Neural-network predictions for known or invented materials

HfPb gate electrode on a-HfSiO4 by ML-r2SCAN (remark: a learned potential made the glass; this method failed a lab check) => gate electrode EWF 4.24 eV
In3Zr gate electrode on a-HfO2 by ML-r2SCAN (remark: a learned potential made the glass; this method failed a lab check) => gate electrode EWF 3.87 eV
largely disordered Al3Lu gate electrode on a-HfO2 by ML-r2SCAN (remark: a learned potential made the glass; this method failed a lab check) => gate electrode EWF 3.49 eV
largely disordered WZr gate electrode on a-Al2O3 by ML-r2SCAN (remark: a learned potential made the glass; this method failed a lab check) => gate electrode EWF 3.69 eV
crystalline Nb3TiN4 gate electrode on a-Al2O3 by ML-r2SCAN (remark: a learned potential made the glass; this method failed a lab check) => gate electrode EWF 3.77 eV
NbAg gate electrode on a-HfO2, interfacial oxygen 4.5 nm⁻² by ML-r2SCAN (remark: a learned potential made the glass; this method failed a lab check) => gate electrode EWF 4.41 eV
TaV on amorphous ZrO2 by ML-r2SCAN (remark: a learned potential made the glass; this method failed a lab check) => gate electrode EWF 3.90 eV
crystalline MoTiC2 on amorphous Al2O3 by ML-r2SCAN (remark: a learned potential made the glass; this method failed a lab check) => gate electrode EWF 4.17 eV
Re3Pt on amorphous SiO2 by ML-r2SCAN (remark: a learned potential made the glass; this method failed a lab check) => gate electrode EWF 4.55 eV
Re3Be on amorphous Al2O3 by ML-r2SCAN (remark: a learned potential made the glass; this method failed a lab check) => gate electrode EWF 4.11 eV
crystalline TiZrC2 gate electrode on a-HfO2, interfacial oxygen 7 nm⁻² by ML-r2SCAN (remark: a learned potential made the glass; this method failed a lab check) => gate electrode EWF 3.75 eV
BaPt gate electrode on a-HfO2, interfacial oxygen 4.5 nm⁻² by ML-r2SCAN (remark: a learned potential made the glass; this method failed a lab check) => gate electrode EWF 3.84 eV
Be3Pb gate electrode on a-SiO2 by ML-r2SCAN (remark: a learned potential made the glass; this method failed a lab check) => gate electrode EWF 3.92 eV
crystalline Ta3AlC4 gate electrode on a-Al2O3, interfacial oxygen 2 nm⁻² by ML-r2SCAN (remark: a learned potential made the glass; this method failed a lab check) => gate electrode EWF 4.57 eV
Mo3Hf on amorphous ZrO2 by ML-r2SCAN (remark: a learned potential made the glass; this method failed a lab check) => gate electrode EWF 3.90 eV
AuCa gate electrode on a-HfO2, interfacial oxygen 4.5 nm⁻² by ML-r2SCAN (remark: a learned potential made the glass; this method failed a lab check) => gate electrode EWF 3.78 eV
crystalline Nb3VC4 gate electrode on a-ZrO2, interfacial oxygen 7 nm⁻² by ML-r2SCAN (remark: a learned potential made the glass; this method failed a lab check) => gate electrode EWF 4.08 eV
Mo3Ta gate electrode on a-Al2O3 by ML-r2SCAN (remark: a learned potential made the glass; this method failed a lab check) => gate electrode EWF 3.95 eV
crystalline Cr3TcN4 on amorphous Al2O3 by ML-r2SCAN (remark: a learned potential made the glass; this method failed a lab check) => gate electrode EWF 3.98 eV
largely disordered Hf3Cu gate electrode on a-HfO2, interfacial oxygen 4.5 nm⁻² by ML-r2SCAN (remark: a learned potential made the glass; this method failed a lab check) => gate electrode EWF 3.58 eV
TlW gate electrode on a-ZrO2, interfacial oxygen 4.5 nm⁻² by ML-r2SCAN (remark: a learned potential made the glass; this method failed a lab check) => gate electrode EWF 4.43 eV
BaW gate electrode on a-Al2O3 by ML-r2SCAN (remark: a learned potential made the glass; this method failed a lab check) => gate electrode EWF 3.27 eV
largely disordered LaRu gate electrode on a-HfSiO4, interfacial oxygen 7 nm⁻² by ML-r2SCAN (remark: a learned potential made the glass; this method failed a lab check) => gate electrode EWF 3.64 eV
crystalline Ti3Al on amorphous HfO2 by ML-r2SCAN (remark: a learned potential made the glass; this method failed a lab check) => gate electrode EWF 3.66 eV
crystalline Nb3Co on amorphous ZrO2 with 4.5 O/nm² between them by ML-r2SCAN (remark: a learned potential made the glass; this method failed a lab check) => gate electrode EWF 3.87 eV
crystalline Hf3WN4 gate electrode on a-SiO2 by ML-r2SCAN (remark: a learned potential made the glass; this method failed a lab check) => gate electrode EWF 4.73 eV
crystalline HfOs gate electrode on a-HfSiO4 by ML-r2SCAN (remark: a learned potential made the glass; this method failed a lab check) => gate electrode EWF 4.16 eV
Cd3Ni on amorphous ZrO2 by ML-r2SCAN (remark: a learned potential made the glass; this method failed a lab check) => gate electrode EWF 3.88 eV
Ba3In on amorphous SiO2 by ML-r2SCAN (remark: a learned potential made the glass; this method failed a lab check) => gate electrode EWF 2.79 eV
MoCu on amorphous Al2O3 by ML-r2SCAN (remark: a learned potential made the glass; this method failed a lab check) => gate electrode EWF 3.99 eV
BeRu gate electrode on a-Al2O3 by ML-r2SCAN (remark: a learned potential made the glass; this method failed a lab check) => gate electrode EWF 4.24 eV
crystalline LuRu on amorphous HfSiO4 with 4.5 O/nm² between them by ML-r2SCAN (remark: a learned potential made the glass; this method failed a lab check) => gate electrode EWF 3.97 eV